Values estimated by a neural network (not simulated directly)

Task: estimate the ML-r²SCAN+rVV10 result for amorphous Al66Ta34 oxynitride with 17% N (remark: a learned potential made the glass).
Answer: formation energy per atom -2.8 eV per atom

Q: What does ML-r2SCAN give for GaAgCaF6 [I-4, #82]?
A: The electron effective mass m* is 0.6 m_0.

Task: estimate the ML-r2SCAN result for RuMg2LaSr [P4/mmm, #123].
Answer: ΔHf -0.1 eV per atom

Task: estimate the ML-r²SCAN with HSE06's shift result for amorphous Hf70Si21Mg9 oxide (remark: a learned potential made the glass; this method failed a lab check).
Answer: predicted Tauc optical gap 5.7 eV

Q: What does ML-r²SCAN and r²SCAN+rVV10 give for Sr2InBi3Se8 [C2/m, #12]?
A: The static dielectric constant ε0 is 40.

Q: What does ML-HSE06 give for the (12-32) surface of LiLa3MgO6 [R-3c] (from the bulk band edges)?
A: The E_vac − E_VBM is 5.6 eV.

Task: estimate the ML-r2SCAN result for ZnIr2B2 (210) [Pm-3, #200].
Answer: work function 4.9 eV

Task: estimate the ML-r²SCANh result for Li4O3 [R-3m].
Answer: ε_inf 2.7

Q: What does ML-r²SCAN+rVV10 give for Sr2GeO4 [P2/m, #10] (at 300 kelvin)?
A: The isotopically pure lattice thermal conductivity is 2.5 W/(m·K).

Task: estimate the ML-r²SCAN+rVV10 on a learned potential's paths result for vacancy-mediated Ge self-diffusion in AlLiGeS4 [I-4, #82] (ion charge: 3, path: the easiest).
Answer: diffusion barrier 1.2 eV

Q: What does ML-r²SCAN with HSE06 band edges give for S at the P position in Cu4SiP8 [I4_1/a, #88] (optimal growth conditions for forming the defect) (remark: further charges may be stable)?
A: The E_form (EF at midgap) is 1.2 eV.

Task: estimate the ML-r²SCAN+rVV10 with HSE06 band edges result for ZnTe(110) [F-43m] grown on NiFe2O4(100) [Imma] [spinel (110)].
Answer: ΔEv (film relative to the substrate) 1.2 eV

Q: What does ML-r2SCAN give for PbVO6P [P2_1/c, #14]?
A: The elastic shear modulus is 35 GPa.

Q: What does ML-r2SCAN give for GaAg5 [P-62m, #189]?
A: The ΔHf is 0.0 eV per atom.

Q: What does ML-HSE06 with spin–orbit coupling give for the CdTe0.0625S0.9375/Ga0.25In0.75As interface on In0.125Al0.875Sb(001) (remark: this method failed a lab check)?
A: The ΔEv (first layer relative to the second layer) is -1.0 eV.

Task: estimate the ML-r2SCAN result for the (111) surface of YBi7In8O24 [P1].
Answer: E_vac − E_VBM 5.7 eV

Task: estimate the ML-r²SCAN+rVV10 result for Ba(110) on top of Pb-terminated PbTiO3(100) (remark: this method failed a lab check).
Answer: reversible work per unit area to separate the interface into two free surfaces 1.1 J/m^2

Task: estimate the ML model of the study of a defect (r²SCAN+rVV10, against HSE06's band edges, with one trapped carrier's self-interaction removed) result for H in an interstitial position in SiSeS [P2_1/c, #14] (remark: further charges may be stable).
Answer: defect formation energy at mid-gap under the most favorable growth conditions 1.8 eV

Q: What does ML-PBEsol with spin–orbit coupling give for Al3VB8 [P6/mmm, #191]?
A: The resistivity ρ at 300 K is 10 μΩ-cm.

Q: What does an ML model of a dielectric-dependent hybrid with spin–orbit coupling give for β-Al1.25Ga0.75O3/β-Al1.5Ga0.5O3 on β-Al0.25In0.25Ga1.5O3(010) (remark: this method failed a lab check)?
A: The ΔEc (second layer relative to the first layer) is 0.2 eV.

Q: What does ML-r2SCAN give for KSrSiO3(OH) [P2/m]?
A: The electron effective mass m* is 0.5 m_0.

Task: estimate the ML-r²SCAN, quasi-harmonic to first order result for Cu2HgO4 [P42/mmc].
Answer: αV/3 at room temperature (r2SCAN) 8 10⁻⁶/K

Task: estimate the ML-r2SCAN result for Bi2AgO3F [P2_1/m, #11].
Answer: high-frequency dielectric constant ε∞ (r2SCAN) 5.5

Task: estimate the ML-r²SCAN with HSE06 band edges result for Si at the Al position in AlAgO2 [R-3m, #166] (remark: further charges may be stable).
Answer: (0/1+) donor level above the valence band 2.7 eV

Task: estimate the ML-r2SCAN result for Na3B4C4 [R3m].
Answer: ΔHf -0.1 eV per atom

Q: What does ML-r²SCAN+rVV10 give for 1L-MoSi2N4 contacted by Ga(010)?
A: The unrelaxed separation energy per unit area is 0.3 J/m^2.

Q: What does ML-r2SCAN give for HgHfLaAs3 [P2_1/m, #11]?
A: The ΔHf is -0.9 eV per atom.

Task: estimate the ML-RPBE result for MnCrZr (101) [Imma, #74].
Answer: energy of sulfur adsorption with the revised Perdew–Burke–Ernzerhof (RPBE) functional -3.2 eV

Q: What does ML-r²SCAN+rVV10 give for Cu4IrMn7Ge4 (111) [P-43m, #215]?
A: The surface energy is 1.6 J/m^2.

Task: estimate the ML-r2SCAN result for ZnAgY [P6_3/mmc, #194].
Answer: ΔHf -0.3 eV per atom

Q: What does ML-r2SCAN give for SnVCo2 [P1, #1]?
A: The resistivity ρ at 300 K is 153 μΩ-cm.

Task: estimate the ML-r²SCAN+rVV10 result for In–Sb–Te–Se glass (9 at.% In, 73 at.% Sb, 12 at.% Te and 6 at.% Se) (remark: a learned potential made the glass).
Answer: formation energy per atom 0.0 eV per atom